Estimated by a model fitted to DFT

## cubic LaMg2(100)/cubic NbC(100) junction
ML-predicted r²SCAN+rVV10 results
work of separation: 2.1 J/m²

## trigonal HfTe2(0001)/rhombohedral Ge4As2Te7(0001) junction
ML-predicted r²SCAN+rVV10 results
remark: this method failed a lab check: work of separation
work of separation: 0.3 J/m²

## cubic Mo3Si(110)/NaCl-type LiI(110) junction
ML-predicted r²SCAN+rVV10 results
remark: this method failed a lab check: work of separation
work of separation: 1 J/m²

## tetragonal TiAl3(112)/orthorhombic Fe3Al2Si4(010) junction
ML-predicted r²SCAN+rVV10 results
work of separation: 2.7 J/m²

## Cmcm BaZnOS(011) on P63mc CdBr2(0001) [4H polytype]
ML-predicted r²SCAN+rVV10 results
work of separation: 0.3 J/m²

## cubic Ir(110)/CaF2-type NiSi2(111) junction
ML-predicted r²SCAN+rVV10 results
work of separation: 4.4 J/m²

## tetragonal Pd4Se(100)/hexagonal BaAg5(0001) junction
ML-predicted r²SCAN+rVV10 results
work of separation: 2.9 J/m²

## Chevrel-phase Mo3Te4(10-11)/cubic Mo3Ge(100) junction
ML-predicted r²SCAN+rVV10 results
work of separation: 2.4 J/m²

## orthorhombic Cr3C2(100)/monoclinic HfSe3(001) junction
ML-predicted r²SCAN+rVV10 results
remark: this method failed a lab check: work of separation
work of separation: 2.4 J/m²

## full-Heusler Co2MnGe(110)/tetragonal CuGaSe2(101) junction
ML-predicted r²SCAN+rVV10 results
remark: this method failed a lab check: work of separation
work of separation: 1.6 J/m²

## orthorhombic Na3AgO2(001)/monoclinic HfSe3(001) junction
ML-predicted r²SCAN+rVV10 results
work of separation: 0.5 J/m²

## tetragonal NbPd3(001)/cubic YZn(100) junction
ML-predicted r²SCAN+rVV10 results
work of separation: 3.5 J/m²

## orthorhombic IrGe(001)/cubic RuAl(110) junction
ML-predicted r²SCAN+rVV10 results
work of separation: 3.3 J/m²

## Pm-3m TbMg(110) on Pnma Co2Si(100)
ML-predicted r²SCAN+rVV10 results
work of separation: 3.7 J/m²

## CuPd(110)–OsB2(210) (ruthenium diboride type) interface
ML-predicted r²SCAN+rVV10 results
remark: this method has passed no lab check, and failed one on pairs that react
work of separation: 3.3 J/m²

## Fm-3m Co(110) on Im-3m W(100)
ML-predicted r²SCAN+rVV10 results
work of separation: 4.6 J/m²